Estimated by a model fitted to DFT

orthorhombic Mo2C(010) deposited on cubic TiIr3(111) / ML-estimated r²SCAN+rVV10 / work of separation: 5.08 J/m²